Within ML-r2SCAN+rVV10 with HSE06 band edges, rutile CoF2 (100) covered by orthorhombic TiGe2 (111) (remark: this method failed a lab check) is found to have a barrier height Φ_Bn of 2.46 eV. half-Heusler ThNiSn (100) covered by α-Ti3SiC2 (0001) was studied in ML-r2SCAN+rVV10 with HSE06 band edges (remark: this method failed a lab check), where its barrier height Φ_Bn equals -0.03 eV. Within ML-r2SCAN+rVV10 with HSE06 band edges, cubic GaSb (100) covered by L10 MnPt (001) (remark: this method failed a lab check) is found to have a barrier height Φ_Bn of 0.60 eV. hexagonal ZnO (10-10) covered by cubic LaMg (110) was studied in ML-r2SCAN+rVV10 with HSE06 band edges (remark: this method failed a lab check), where its barrier height Φ_Bn equals -0.23 eV. Within ML-r2SCAN+rVV10 with HSE06 band edges, P4/mmm TiAl(110) on Fm-3m SrO(100) (remark: this method failed a lab check) is found to have a barrier height Φ_Bn of 0.68 eV. Within ML-r2SCAN+rVV10 with HSE06 band edges, tetragonal LuVO4 (110) covered by tetragonal YSi2 (001) (remark: this method failed a lab check) is found to have a barrier height Φ_Bn of 0.38 eV. P6/mmm LaZn5(0001) on Fm-3m SnS(100) was studied in ML-r2SCAN+rVV10 with HSE06 band edges (remark: this method failed a lab check), where its barrier height Φ_Bn equals 0.31 eV. 4H SiC (11-20) covered by δ-Ni2Si (001) was studied in ML-r2SCAN+rVV10 with HSE06 band edges (remark: this method failed a lab check), where its barrier height Φ_Bn equals 1.72 eV. orthorhombic TlI (010) covered by C15 LuIr2 (100) was studied in ML-r2SCAN+rVV10 with HSE06 band edges (remark: this method failed a lab check), where its barrier height Φ_Bn equals 0.84 eV. Fm-3m YH2(110) on Pnma GeS(100) was studied in ML-r2SCAN+rVV10 with HSE06 band edges (remark: this method failed a lab check), where its barrier height Φ_Bn equals 0.31 eV. Fm-3m Al(110) on Pn-3m SiC2N4(100) was studied in ML-r2SCAN+rVV10 with HSE06 band edges (remark: this method failed a lab check), where its barrier height Φ_Bn equals 2.72 eV. P6222 NbSi2(0001) on Fd-3m La2Zr2O7(110) was studied in ML-r2SCAN+rVV10 with HSE06 band edges (remark: this method failed a lab check), where its barrier height Φ_Bn equals 1.67 eV.